Task: estimate the ML-r²SCAN with HSE06 band edges result for the fluorine interstitial in Ca$_2$Ti$_3$O$_8$ in C2/m (at the allowed chemical potentials that minimize its formation energy) (remark: further charges may be stable).
Answer: defect formation enthalpy with the Fermi energy at midgap 1.69 eV

Task: estimate the ML-r²SCAN with HSE06 band edges result for Ga on Al's site in AlN in P63mc (in the growth that favours it most) (remark: further charges may be stable).
Answer: defect formation enthalpy with the Fermi energy at midgap 0.29 eV